compound & space group & theory & result \\
\hline
NaSc3Te4 & Cmmm & ML-r²SCAN & unscreened plasma frequency ω$_{p}$ from the r²SCAN functional 3.28 eV \\
Sr$_{2}$RhPt$_{3}$ & R$\bar{3}$m, rhombohedral & ML-r²SCAN & plasma energy ħω_p 3.80 eV \\
Y$_{2}$SrCo & P4/mmm, tetragonal & ML-r²SCAN & plasma energy ħω_p 2.83 eV \\
ScGaSn2 & P4/mmm & ML-r²SCAN & plasma energy ħω_p 6.69 eV \\
Y3PdGa5 & P-62m & ML-r²SCAN & plasma energy ħω_p 2.80 eV \\
Ba$_{2}$Sr$_{6}$Bi$_{3}$Sb$_{3}$ & Imma, orthorhombic & ML-r2SCAN+rVV10 & plasma energy ħω_p 1.28 eV \\
Sc$_{3}$CuS$_{2}$ & C2/m, monoclinic & ML-r²SCAN & plasma energy ħω_p 2.63 eV \\
Nd$_{6}$Ta$_{13}$Ge$_{20}$ & P4mm, tetragonal & ML-r²SCAN & plasma energy ħω_p 2.52 eV \\
Ga2Fe6Ni3Pd & P-421m & ML-r²SCAN & unscreened plasma frequency ω$_{p}$ from the r²SCAN functional 5.35 eV \\
Pt$_{5}$InGe & P4/mmm, tetragonal & ML-r²SCAN & plasma energy ħω_p 4.69 eV \\
CaPt$_{2}$Zn$_{4}$ & P4$_{2}$/mnm, tetragonal & ML-r²SCAN & plasma energy ħω_p 5.70 eV \\
Y$_{2}$Ir$_{4}$GaGe$_{3}$ & P$\bar{4}$m2, tetragonal & ML-r²SCAN & plasma energy ħω_p 3.92 eV \\
Ta$_{2}$Co$_{2}$In & Cmmm, orthorhombic & ML-r²SCAN & plasma energy ħω_p 3.05 eV \\
Ti$_{5}$PtSb$_{2}$ & I4mm, tetragonal & ML-r²SCAN & plasma energy ħω_p 2.24 eV \\
AlCo$_{3}$O$_{8}$ & Immm, orthorhombic & ML-r2SCAN, from the Fermi surface & average plasma frequency 1.18 eV \\
TiPTe4 & R3m & ML-r2SCAN+rVV10 & plasma energy ħω_p 2.65 eV \\